Estimated by a model fitted to DFT

Calculations on the PaAs(100)/CoGe2(110) interface with ML-estimated r2SCAN+rVV10 yield a work of separation (WoS) of 2.76 J/m^2.
With ML-estimated r2SCAN+rVV10, we obtain for the Ag3Sn(021)/CuSbS2(001) interface (remark: this method failed a lab check: work of separation) a work of separation (WoS) of 0.71 J/m^2.
Calculations on Imm2 Cu2SnTe3(010) on I4/mmm Rb2HgO2(101) with ML-estimated r2SCAN+rVV10 (remark: this method failed a lab check: work of separation) yield a work of separation (WoS) of 0.34 J/m^2.
Calculations on P63/mmc AuSn(10-10) on P-3m1 MgAl2C2(0001) with ML-estimated r2SCAN+rVV10 (remark: this method failed a lab check: work of separation) yield a work of separation (WoS) of 1.03 J/m^2.
Calculations on P4/mcc TaTe4(100) on P6/mmm NbB2(10-11) with ML-estimated r2SCAN+rVV10 yield a work of separation (WoS) of 0.85 J/m^2.
Calculations on the NiGe(001)/HfW2(100) interface with ML-estimated r2SCAN+rVV10 yield a work of separation (WoS) of 4.56 J/m^2.
Calculations on P42/mnm MoO2(100) on Pm-3m CoAl(100) with ML-estimated r2SCAN+rVV10 yield a work of separation (WoS) of 3.21 J/m^2.
With ML-estimated r2SCAN+rVV10, we obtain for Fm-3m Pt(100) on Fddd Ag2SeO4(111) (remark: this method failed a lab check: work of separation) a work of separation (WoS) of 1.31 J/m^2.
Calculations on Pm-3m YMg(100) on Fm-3m AgBr(100) with ML-estimated r2SCAN+rVV10 (remark: this method failed a lab check: work of separation) yield a work of separation (WoS) of 2.35 J/m^2.
Calculations on the HfRu(100)/Mg(10-10) interface with ML-estimated r2SCAN+rVV10 yield a work of separation (WoS) of 3.67 J/m^2.
With ML-estimated r2SCAN+rVV10, we obtain for the NbPd3(112)/IrF3(0001) interface (remark: this method failed a lab check: work of separation) a work of separation (WoS) of 2.89 J/m^2.
With ML-estimated r2SCAN+rVV10, we obtain for the Bi(0001)/Ru(0001) interface a work of separation (WoS) of 1.6 J/m^2.
With ML-estimated r2SCAN+rVV10, we obtain for the ScB12(110)/Ni3Se2(01-12) interface a work of separation (WoS) of 1.65 J/m^2.
Calculations on the CoPt(101)/ScGe(111) interface with ML-estimated r2SCAN+rVV10 yield a work of separation (WoS) of 3.04 J/m^2.
Calculations on the YP(100)/Ba2Nb5O9(001) interface with ML-estimated r2SCAN+rVV10 yield a work of separation (WoS) of 1.68 J/m^2.
Calculations on the ZrTe5(010)/Ti3AlC2(0001) interface with ML-estimated r2SCAN+rVV10 yield a work of separation (WoS) of 2.39 J/m^2.
Calculations on the V3Sb(100)/Ar(111) interface with ML-estimated r2SCAN+rVV10 (remark: this method failed a lab check: work of separation) yield a work of separation (WoS) of 0.16 J/m^2.
Calculations on Al(001) on NiSi(011) (MnP structure) with ML-estimated r2SCAN+rVV10 (remark: this method has passed no lab check, and failed one on pairs that react) yield an interfacial cleavage energy of 2.44 J/m^2.
Calculations on the VNi3(001)/SrS(100) interface with ML-estimated r2SCAN+rVV10 (remark: this method failed a lab check: work of separation) yield a work of separation (WoS) of 1.24 J/m^2.
Calculations on the monoclinic Al2O3(100)/LiH(100) interface with ML-estimated r2SCAN+rVV10 yield a work of separation (WoS) of 1.26 J/m^2.
With ML-estimated r2SCAN+rVV10, we obtain for Fm-3m Au(100) on P63mc MoN(11-20) a work of separation (WoS) of 2.65 J/m^2.
With ML-estimated r2SCAN+rVV10, we obtain for the rhombohedral Ga2O3(01-12)/LaFeO3(110) interface a work of separation (WoS) of 1.92 J/m^2.
Calculations on the SrPd2(111)/TiSb2(112) interface with ML-estimated r2SCAN+rVV10 yield a work of separation (WoS) of 2.34 J/m^2.
With ML-estimated r2SCAN+rVV10, we obtain for the TbHg(111)/Pd13Te3(111) interface a work of separation (WoS) of 3.76 J/m^2.